Surrogate-model predictions

Crystal, Functional, Remark, Work of separation [J/m²]
tetragonal niobium arsenide (101) on hexagonal beryllium (0001), surrogate r2SCAN+rVV10, -, 2.65
chalcopyrite CaGeN2 (001) on stannite silver zinc tin sulfide (001), surrogate r2SCAN+rVV10, -, 1.2
orthorhombic Y3Ge5 (001) on tetragonal titanium trialuminide (001), surrogate r2SCAN+rVV10, -, 2.56
B2 VTc (110) on cubic BaNbO3 (110), surrogate r2SCAN+rVV10, -, 2.33
hexagonal tantalum disulfide (0001) on rhombohedral nickel(II) sulfide (02-21), surrogate r2SCAN+rVV10, -, 0.63
monoclinic niobium ditelluride (10-1) on cubic iron (110), surrogate r2SCAN+rVV10, -, 1.78
P63/mmc Ta2AlC(0001) on R-3m AgInO2(01-12), surrogate r2SCAN+rVV10, this method failed a lab check: work of separation, 3.19
hexagonal niobium diselenide (0001) on cubic lead sulfide (110), surrogate r2SCAN+rVV10, this method failed a lab check: work of separation, 0.51